Estimated by a model fitted to DFT

estimated r2SCAN+rVV10 gives P21 Te2O5(001) on Fm-3m Li2O(111) a separation work of 0.47 J m-2. estimated r2SCAN+rVV10 gives Co₂Al₉(001) (P2₁/c) on a TiNiSn(110) (F-43m) substrate (remark: this method failed a lab check: work of separation) a separation work of 3.08 J m-2. estimated r2SCAN+rVV10 predicts that Ni₃C(10-14) (R-3c) on a Pd(111) (Fm-3m) substrate has a separation work of 3.52 J m-2. estimated r2SCAN+rVV10 gives Pd₃B(001) (Pnma) on a VIr₃(100) (Pm-3m) substrate a separation work of 4.49 J m-2. estimated r2SCAN+rVV10 gives PtCoO₂(0001) (R-3m) on an YSe(100) (Fm-3m) substrate a separation work of 4.48 J m-2. estimated r2SCAN+rVV10 predicts that P42/mmc PtS(110) on P-3m1 CaI2(0001) has a separation work of 0.27 J m-2. estimated r2SCAN+rVV10 predicts that Pt₂Si(112) (I4/mmm) on a KErS₂(10-14) (R-3m) substrate (remark: this method failed a lab check: work of separation) has a separation work of 1.04 J m-2. estimated r2SCAN+rVV10 predicts that Ni(111) on Ta-ended Ta2AlC(0001) (211 MAX structure) (remark: this method has passed no lab check, and failed one on pairs that react) has an ideal work of separation (W_sep) of 5.36 J m-2. estimated r2SCAN+rVV10 gives Au(100) (Fm-3m) on an AgGaS₂(103) (I-42d) substrate (remark: this method failed a lab check: work of separation) a separation work of 1.14 J m-2. estimated r2SCAN+rVV10 gives NiGe(101) (Pnma) on a CuCl(110) (F-43m) substrate (remark: this method failed a lab check: work of separation) a separation work of 1.35 J m-2. estimated r2SCAN+rVV10 predicts that PdGa(100) (P2₁3) on a CdS(11-20) (P6₃mc) substrate (remark: this method failed a lab check: work of separation) has a separation work of 1.16 J m-2. estimated r2SCAN+rVV10 gives Ibam SiS2(010) on Fd-3m MgIn2S4(100) a separation work of 0.18 J m-2.